Surrogate-model predictions

- tin monoxide (SnO) (P4/nmm), v<sub>O</sub>-mediated Te<sub>O</sub> diffusion, tetragonal, net charge 0: surrogate r²SCAN migration barrier 2.76 eV
- HZO (HfZrO<sub>4</sub>) (Pc), substitutional Ge impurity at the Hf site adjacent to a substitutional Si impurity at the Hf site (Ge<sub>Hf</sub>–Si<sub>Hf</sub>), ordered alloy: ML-estimated HSE06 binding energy (positive if they attract) (Ge_Hf(0) + Si_Hf(+1) → Ge_Hf–Si_Hf(+1)) 0.59 eV
- monoclinic hafnium oxide, substitutional P impurity at the Hf site adjacent to a substitutional Sr impurity at the Hf site (P<sub>Hf</sub>–Sr<sub>Hf</sub>): ML-predicted HSE06 (remark: shallow levels aren't counted) transition level above valence band (-1/-3) 4.56 eV
- zirconia (ZrO<sub>2</sub>) (P2<sub>1</sub>/c), v<sub>O</sub>-mediated C<sub>O</sub> diffusion, monoclinic, doubly positive: ML-estimated r²SCAN migration barrier 2.25 eV
- gallium phosphide (GaP), Be<sub>i</sub> migration, doubly positive: surrogate r²SCAN migration barrier 0.82 eV
- wurtzite ZnO (P63mc), Na on Zn's site next to interstitial C: ML-predicted HSE06 binding energy (positive if they attract) (Na_Zn(-1) + C_i(+1) → Na_Zn–C_i(0)) 0.92 eV
- hexagonal lanthanum oxide (P-3m1), substitutional F impurity at the O site adjacent to a substitutional Zn impurity at the La site (F<sub>O</sub>–Zn<sub>La</sub>): ML-predicted HSE06 (remark: shallow levels aren't counted) transition level above valence band (0/-2) 4.68 eV
- β-Si3N4 (P63/m), Lu on Si's site next to Zr on Si's site: ML-predicted HSE06 binding energy (positive if they attract) (Fermi level at mid-gap) 0.02 eV
- alpha-quartz silica (P3<sub>2</sub>21), substitutional As impurity at the O site adjacent to a substitutional Y impurity at the Si site (As<sub>O</sub>–Y<sub>Si</sub>): estimated HSE06 (remark: shallow levels aren't counted) transition level above valence band (0/-1) 4.51 eV
- silicon carbide (SiC) (P6<sub>3</sub>mc), v<sub>C</sub>-mediated In<sub>C</sub> diffusion, 4H, singly negative: ML-estimated r²SCAN migration barrier 5.39 eV
- argutite (germanium dioxide), substitutional P impurity at the Ge site adjacent to a Ni interstitial defect (P<sub>Ge</sub>–Ni<sub>i</sub>): estimated HSE06 binding energy (positive if they attract) (P_Ge(-1) + Ni_i(0) → P_Ge–Ni_i(-1)) 1.08 eV
- carbon (C) (Fd-3m), Ag substitutional adjacent to an Al substitutional (Ag<sub>C</sub>–Al<sub>C</sub>): estimated HSE06 (remark: shallow levels aren't counted) transition level above valence band (-1/-2) 3.25 eV
- aluminum nitride (AlN), substitutional O impurity at the N site adjacent to a substitutional Sn impurity at the Al site (O<sub>N</sub>–Sn<sub>Al</sub>): ML-estimated HSE06 binding energy (positive if they attract) (O_N(-1) + Sn_Al(-1) → O_N–Sn_Al(-2)) 1.76 eV
- β-gallium oxide, substitutional Be impurity at the Ga site adjacent to an O interstitial (Be<sub>Ga</sub>–O<sub>i</sub>): estimated HSE06 (remark: shallow levels aren't counted) transition level above valence band (+1/0) 1.02 eV
- silicon (Si), Al substitutional adjacent to a Na substitutional (Al<sub>Si</sub>–Na<sub>Si</sub>): estimated HSE06 (remark: shallow levels aren't counted) transition level below conduction band (-1/-2) 0.08 eV
- 2H-tungsten diselenide, substitutional Ca impurity at the W site adjacent to a H interstitial defect (Ca<sub>W</sub>–H<sub>i</sub>): surrogate HSE06 (remark: shallow levels aren't counted) transition level above valence band (-1/-2) 0.81 eV
- alpha-alumina (R-3c), substitutional N impurity at the O site adjacent to a Cr interstitial defect (N<sub>O</sub>–Cr<sub>i</sub>): ML-estimated HSE06 binding energy (positive if they attract) (N_O(-1) + Cr_i(+2) → N_O–Cr_i(+1)) 2.18 eV
- ZrSiO4 (I41/amd), Lu on Si's site next to Mg on Si's site: ML-predicted HSE06 binding energy (positive if they attract) (Lu_Si(0) + Mg_Si(0) → Lu_Si–Mg_Si(0)) 1.08 eV
- ZnTe (F-43m), Hf migration by the interstitial mechanism, zinc-blende, charge 0: surrogate HSE06 migration barrier 1.46 eV
- c-indium oxide, substitutional Al impurity at the In site adjacent to a substitutional Cd impurity at the In site (Al<sub>In</sub>–Cd<sub>In</sub>): ML-HSE06 binding energy (positive if they attract) (Al_In(0) + Cd_In(0) → Al_In–Cd_In(0)) 0.32 eV
- cubic yttrium oxide (Ia-3), missing Y atom adjacent to a Be interstitial defect (v<sub>Y</sub>–Be<sub>i</sub>): ML-HSE06 (remark: shallow levels aren't counted) transition level above valence band (-1/-3) 5.61 eV
- cubic boron nitride, substitutional Ga impurity at the B site adjacent to a substitutional Mo impurity at the B site (Ga<sub>B</sub>–Mo<sub>B</sub>): estimated HSE06 binding energy (positive if they attract) (Ga_B(0) + Mo_B(+3) → Ga_B–Mo_B(+3)) 0.03 eV
- rhombohedral lanthanum aluminate (R-3c), substitutional Sn impurity at the La site adjacent to a substitutional Ta impurity at the La site (Sn<sub>La</sub>–Ta<sub>La</sub>): ML-estimated HSE06 (remark: shallow levels aren't counted) transition level above valence band (-2/-3) 5.25 eV
- zinc-blende SiGe (F-43m), substitutional C impurity at the Si site adjacent to a Li interstitial defect (C<sub>Si</sub>–Li<sub>i</sub>), ordered alloy: surrogate HSE06 binding energy (positive if they attract) (Fermi level at the conduction band's bottom) -0.06 eV